The following values are all machine-learning estimates of the named functional's results, rather than calculations or measurements. Some random noise has been added.

Question: For a single Si atom replacing Ge directly beside C at a site normally held by Ge in Ge, what is the pair stabilization energy (energy saved by combining two neutral defects into a neutral complex) in surrogate HSE06? Answer: -0.3 eV.
The predicted film-substrate work of separation (including relaxation, with the impurity remaining on the surface where it is more stable) for the Os(0001)/β-YF3-type YF3(001) interface with 12.6 atoms of S per square nanometre (remark: this method failed a lab check: a work of adhesion's change between two substrates), using surrogate r2SCAN+rVV10, is about 0.38 J/m2.
Within surrogate r2SCAN, the best-site segregation energy for a single Zn atom replacing Si at the interface between Lu and SiGe(001) (remark: an idealized interface) comes to -0.65 eV.
The entry for the interface between Mo(110) and YF3(010) (β-YF3 structure) containing O at 1/4 monolayer coverage (remark: not checked against measurements) records the surrogate r2SCAN work of adhesion (energy per area to part the interface into relaxed surfaces, leaving the impurity where the energy is lower) as 0.56 J/m².
In surrogate r2SCAN+rVV10, the relaxed work of separation associated with the Ga(010)/rutile-type TiO2(110) interface with 6.1e14 atoms/cm² of S (remark: this method failed a lab check: a work of adhesion's change between two substrates) is 0.92 J/m2.
The surrogate HSE06 value of the binding energy (energy released when two neutral defects form a neutral pair) for the Sb_Te substitutional defect adjacent to Cl on the Te sublattice in ZnTe (F-43m) is 2.13 eV.
Based on surrogate HSE06, the binding energy (cost of moving the two defects far apart, all species neutral) for bixbyite Sc2O3 with the Ge-on-Sc substitution sitting right next to the Pt_i defect is estimated at 2.1 eV.
The surrogate r2SCAN+rVV10 number for the work of separation of Sb(0001) on ZnO(10-10) (wurtzite structure) with 6.0e14 atoms/cm² of F trapped beneath the film (remark: this method failed a lab check: a work of adhesion's change between two substrates) is about 0.9 J/m².
The surrogate r2SCAN result for the dopant segregation energy of the Sc_i defect located at the Si(110)/Cu boundary (remark: an idealized interface) is about -1.5 eV.
Density functional theory with surrogate HSE06 puts the neutral-pair binding energy (positive when the pair is more stable than its separate neutral parts) for a complex of a single H interstitial and substitutional Sb on the Si site at nearest-neighbour separation in Si2N2O at 1.9 eV.
The predicted incremental interstitial binding energy for the defect in germanium made by adding an extra B atom between lattice sites to the C2V cluster (remark: all defects neutral), using surrogate HSE06, is 5.4 eV.
The value we adopt for the surrogate HSE06 defect-defect binding energy of a defect pair in SiGe, ordered as zinc blende (the real alloy is random) with Re occupying one Ge site next to interstitial Ta (remark: all defects neutral) is 2.11 eV.
